Output of a DFT surrogate for known or invented materials (not calculations)

At the ML-r2SCAN level, amorphous La₂O₃-Al₂O₃ (43 mol% Al₂O₃, balance La₂O₃) (remark: a learned potential made the glass) shows an energy of formation (E_form) of -3.41 eV/atom.